Learned estimates of DFT results

Calculations on the (011) face of Ho3Cu4Ge4 [Immm] with ML-RPBE yield an adsorption energy of H by RPBE of -0.17 eV.
With an ML model of the study of adsorption in HSE06+D4 (starting from r2SCAN's structures), we obtain for the (011) face of SrPt4P6 [P21/c] an adsorption energy of H by HSE06+D4 of -0.83 eV.
With ML-r²SCAN, we obtain for the (411) surface of Sm3Pd6Ga2 [Im-3m] an adsorption energy of COOH by r2SCAN of -2.36 eV.
Calculations on the (111) face of ScHfTl2 [Fm-3m] with an ML model of the study of adsorption in HSE06+D4 (starting from r2SCAN's structures) yield an adsorption energy of S by HSE06+D4 of -3.07 eV.
With ML-r²SCAN, we obtain for the (10-10) surface of TaZn6Ga7Pt4 [P63mc] an adsorption energy of H by r2SCAN of -0.52 eV.
Calculations on the (110) face of MgCoNiSi [F-43m] with ML-r²SCAN yield an adsorption energy of S by r2SCAN of -2.44 eV.
Calculations on the (010) face of Sc6Rh5Ru [Cmmm] with ML-RPBE yield an adsorption energy of H by RPBE of -0.78 eV.
With an ML model of the study of adsorption in HSE06 (starting from r2SCAN's structures), we obtain for the (211) surface of RuMg2Sn7 [I4/mmm] an adsorption energy of CH3 by HSE06 of 0.64 eV.
With ML-RPBE, we obtain for the (100) face of PdInO4 [I-4] an adsorption energy of C by RPBE of 2.96 eV.
Calculations on the (1-10) face of NbFeBiPt3Rh [P1] with an ML model of the study of adsorption in HSE06+D4 (starting from r2SCAN's structures) yield an adsorption energy of F by HSE06+D4 of -1.30 eV.
Calculations on the (110) face of PdAu2Pb2 [C2/c] with ML-RPBE yield an adsorption energy of H by RPBE of 0.17 eV.
Calculations on the (123) face of Y3Zn11 [Immm] with an ML model of the study of adsorption in HSE06+D4 (starting from r2SCAN+rVV10's structures) yield an adsorption energy of O by HSE06+D4 of -1.78 eV.
Calculations on the (101) face of Ce2Np2S7 [Imm2] with ML-RPBE yield an adsorption energy of O by RPBE of -0.29 eV.
Calculations on the (001) surface of Sc2IrSi [Amm2] with ML-RPBE yield an adsorption energy of H by RPBE of -0.52 eV.
Calculations on the (100) surface of Fe2PbSiP4 [I-4] with an ML model of the study of adsorption in HSE06+D4 (starting from r2SCAN's structures) yield an adsorption energy of H by HSE06+D4 of -0.52 eV.
Calculations on the (100) face of GaP [F-43m] with an ML model of the study of adsorption in HSE06+D4 (starting from r2SCAN+rVV10's structures) yield an adsorption energy of CO by HSE06+D4 of -0.32 eV.